These calculated values have been blurred a little, so none is exact

{"compound": "HfO2", "space_group": "Pca21", "system": "Sr on Hf's site next to Zr on Hf's site", "method": "approximate HSE06", "transition level (2-/0) above Ev [eV]": 1.68}
{"compound": "WS2", "space_group": "P63/mmc", "system": "Sn migration by the interstitial mechanism, bulk 2H, charge +2", "method": "approximate r2SCAN", "remark": "r2SCAN's barrier changed by -0.31 eV from the smaller supercell to the larger, so it may not be converged in the cell's size", "barrier to migration along the (0 0 1) plane [eV]": 1.56}
{"compound": "silicon", "system": "Li_i-Al_Si complex", "method": "approximate HSE06", "complex binding energy (positive means attraction) for p-type limit, EF = Ev [eV]": 1.1}
{"compound": "alpha-aluminium oxide", "system": "Y_Al-Si_Al complex", "method": "approximate HSE06", "complex binding energy (positive means attraction) for (Si_Al–Y_Al)⁺ from Si_Al⁺ + Y_Al⁰ [eV]": -0.1}
{"compound": "InP", "space_group": "F-43m", "system": "S migration by the interstitial mechanism, zinc-blende, charge 0", "method": "approximate r2SCAN", "migration barrier in all three dimensions [eV]": 1.25}
{"compound": "aluminum nitride", "system": "Y_Al-Si_Al complex", "method": "approximate HSE06", "complex binding energy (positive means attraction) for (Si_Al–Y_Al)⁰ from Si_Al⁺ + Y_Al⁰ + e⁻ [eV]": 0.66}
{"compound": "3C-silicon carbide", "system": "N_C-C_Si complex", "method": "approximate HSE06", "donor level (0/+) above Ev [eV]": 1.42}
{"compound": "HfZrO4", "space_group": "Pc", "system": "Pt migration by the interstitial mechanism, ordered ferroelectric, charge +2", "method": "approximate HSE06", "migration barrier along [1 0 0] [eV]": 2.26}
{"compound": "monoclinic zirconium oxide", "system": "Vac_O-Ca_Zr complex", "method": "approximate HSE06", "remark": "the host may rearrange around Ca_Zr–v_O(+2); a lower state of Ca_Zr–v_O(+2) may be missing", "transition level (0/2+) below Ec [eV]": 4.55}
{"compound": "monoclinic gallia", "system": "Vac_Ga", "method": "approximate HSE06", "remark": "v_Ga(+1) can rearrange into a lower defect; the host may rearrange around v_Ga(+1); v_Ga can rearrange into a lower defect", "transition level (-/+) below Ec [eV]": 2.59}
{"compound": "gallium(III) nitride", "system": "F_N-Ca_Ga complex", "method": "approximate HSE06", "complex binding energy (positive means attraction) for p-type limit, EF = Ev [eV]": 1.77}
{"compound": "rhombohedral lithium tantalate", "space_group": "R3c", "system": "As_i diffusion, q=+5", "method": "approximate HSE06", "remark": "The lowest form's or the saddle's largest moves, in the smaller cell and then in HSE06, add up to over 0.8 Å, so HSE06's value is less sure", "migration barrier in all three dimensions [eV]": 3.38}
{"compound": "α-quartz silicon dioxide", "space_group": "P3221", "system": "Hf_Si-C_O complex", "method": "approximate HSE06", "remark": "C_O–Hf_Si(-1) has rearranged away from the named sites", "complex binding energy (positive means attraction) for (C_O–Hf_Si)⁻ from C_O⁻ + Hf_Si⁰ [eV]": 0.14}
{"compound": "2H-molybdenum(IV) sulfide", "system": "Vac_S-P_S complex", "method": "approximate HSE06", "complex binding energy (positive means attraction) for neutral pair from neutral constituents [eV]": 0.27}
{"compound": "LaAlO3", "space_group": "R-3c", "system": "Na migration by the interstitial mechanism, rhombohedral, charge +1", "method": "approximate r2SCAN", "migration barrier in all three dimensions [eV]": 1.36}
{"compound": "InGaZnO4", "space_group": "P2/m", "system": "Si on Ga's site next to interstitial O, an ordered alloy", "method": "approximate HSE06", "double donor level (+/2+) below Ec [eV]": 2.92}